# Estimates from a network trained on simulations for possibly hypothetical materials (not first-principles results)

According to ML-r2SCAN, orthorhombic barium titanium selenide (space group No. 20) has a colour CIELAB (L*) of 63.9.
According to ML-r2SCAN, orthorhombic La2Y4Al3Zn (space group No. 51) has a colour CIELAB (L*) of 79.9.
According to ML-r2SCAN, tetragonal Zr2AlFe12Ge (space group No. 139) has a colour CIELAB (L*) of 80.0.
According to ML-r2SCAN, tetragonal Ca2Ir4AuSb3 (space group No. 115) has a colour CIELAB (L*) of 76.4.
According to ML-r2SCAN, hexagonal LaBaMg6 (space group No. 187) has a colour CIELAB (L*) of 84.0.
According to ML-r2SCAN, orthorhombic Sc2ZrNi3Pd3 (space group No. 38) has a colour CIELAB (L*) of 78.4.
At the ML-r2SCAN level, rhombohedral ScRuPd2Al4 (space group No. 166) shows a colour CIELAB (L*) of 75.6.
At the ML-r2SCAN level, orthorhombic OSn10Ga2 (space group No. 69) shows a colour CIELAB (L*) of 85.7.
According to ML-r2SCAN, triclinic ScTaZr4 (space group No. 2) has a colour CIELAB (L*) of 80.0.
According to ML-r2SCAN, orthorhombic Ca2Y2CrCo4Pd3 (space group No. 38) has a colour CIELAB (L*) of 78.3.
At the ML-r2SCAN level, Sc3Ni3Te2S (space group Ia-3) shows a colour CIELAB (L*) of 72.0.
According to ML-r2SCAN, rhombohedral Pd6Ag2BAs (space group No. 148) has a colour CIELAB (L*) of 78.5.